Estimated by a model fitted to DFT

With ML-r2SCAN+rVV10, we obtain for Be (0001) (P6_3/mmc) on Nb3Se4 (11-20) (P6_3/m) a work of separation W_sep of 0.85 J/m².
Calculations on the Y (0001)/Ta-ended Ta2N (0001) interface with ML-r2SCAN+rVV10 (remark: this method has passed no lab check, and failed one on pairs that react) yield a work of separation W_sep of 3.6 J/m².
With ML-r2SCAN+rVV10, we obtain for Zr5Si3 (10-10) (P6_3/mcm) on Ir2P (110) (Fm-3m) a work of separation W_sep of 4.55 J/m².
Calculations on F-43m CdTe(100) on P4/nmm BaHI(001) with ML-r2SCAN+rVV10 yield a work of separation W_sep of 0.39 J/m².
With ML-r2SCAN+rVV10, we obtain for CuGaS2 (101) (I-42d) on BeO (10-10) (P6_3mc) a work of separation W_sep of 0.4 J/m².
With ML-r2SCAN+rVV10, we obtain for TaP (103) (I4_1md) on RbO (011) (Immm) (remark: this method failed a lab check: work of separation) a work of separation W_sep of 0.53 J/m².
With ML-r2SCAN+rVV10, we obtain for Ti2AlC (0001) (P6_3/mmc) on SrCaSn (100) (Pnma) (remark: this method failed a lab check: work of separation) a work of separation W_sep of 1.4 J/m².
With ML-r2SCAN+rVV10, we obtain for Ca2SiO4 (100) (Pnma) on ScAlN2 (110) (Pmc2_1) [wurtzite (10-10)] a work of separation W_sep of 2.1 J/m².